Surrogate-model predictions

Q: What does ML-predicted HSE06 give for Al on Si's site next to Ga on O's site in quartz (SiO2) (space group P3221) (remark: shallow levels aren't counted)?
A: The +2/+1 level, VBM-referenced is 2.25 eV.

Q: What does ML-predicted HSE06 give for Ta substituting for Zr next to the La-on-Zr substitution in zircon-type ZrSiO4 (remark: shallow levels aren't counted)?
A: The transition level above valence band (-1/-2) is 6.07 eV.

Task: estimate the ML-estimated HSE06 result for the 1NN complex of C on the O sublattice with Ge substituting for Ga in beta-Ga2O3 (space group C2/m) (remark: shallow levels aren't counted).
Answer: +5/+1 level, VBM-referenced 1.95 eV

Q: What does surrogate HSE06 give for an extra N atom between lattice sites and Y at a site normally held by Ce on neighbouring sites in fluorite CeO2 (remark: shallow levels aren't counted)?
A: The thermodynamic +4/+2 level above the valence band is 1.06 eV.

Q: What does ML-estimated HSE06 give for substitutional Sc on the Si site immediately neighbouring Fe occupying one Si site in beta-Si3N4 (remark: shallow levels aren't counted)?
A: The thermodynamic 0/-1 level above the valence band is 0.94 eV.

Q: What does ML-HSE06 give for Be at an interstitial site and the Br-on-O substitution side by side in monoclinic HfO2 (remark: shallow levels aren't counted)?
A: The +5/+3 level, VBM-referenced is 0.38 eV.

Q: What does estimated HSE06 give for C on N's site next to Mg on B's site in bulk hexagonal BN (remark: shallow levels aren't counted)?
A: The location of ε(-1/-2) above the valence band edge is 4.22 eV.

Q: What does ML-estimated HSE06 give for Te on O's site next to a vacancy of O in rutile SnO2 (remark: shallow levels aren't counted)?
A: The transition level above valence band (+2/0) is 2.54 eV.

Task: estimate the ML-estimated HSE06 result for a complex of P on the C site and substitutional Ti on the C sublattice in cubic diamond (C) (remark: shallow levels aren't counted).
Answer: +1/0 ionization level above the VBM 3.56 eV

Task: estimate the ML-estimated HSE06 result for S on O's site next to a vacancy of O in alpha-Al2O3 (space group R-3c) (remark: shallow levels aren't counted).
Answer: transition level above valence band (0/-1) 7.53 eV

Task: estimate the ML-estimated HSE06 result for a Si_Ti substitution beside a C atom occupying an O site in antiferrodistortive SrTiO3 (remark: shallow levels aren't counted).
Answer: 0/-2 thermodynamic level (from VBM) 2.85 eV

Q: What does estimated HSE06 give for Re replacing a Ca atom next to Sb in place of one Ca atom in fluorite CaF2 (remark: shallow levels aren't counted)?
A: The -3/-4 thermodynamic level (from VBM) is 9.2 eV.

Task: estimate the ML-estimated HSE06 result for Ba on Hf's site next to Se on O's site in HfZrO4 (space group Pc) (an ordered alloy) (remark: shallow levels aren't counted).
Answer: +2/0 charge-state transition energy above the VBM 1.83 eV

Task: estimate the ML-HSE06 result for the N_O-C_i pair in monoclinic ZrO2 (remark: shallow levels aren't counted).
Answer: energy of the +7/+3 transition above the valence band top 0.76 eV

Q: What does estimated HSE06 give for a single Be interstitial immediately neighbouring the K interstitial in α-GaN (remark: shallow levels aren't counted)?
A: The thermodynamic +3/+1 level above the valence band is 2.89 eV.

Q: What does ML-estimated HSE06 give for a complex of Ge replacing a C atom and substitutional Ge on the Si sublattice in 4H-SiC (space group P63mc) (remark: shallow levels aren't counted)?
A: The +1/0 level relative to the VBM is 0.37 eV.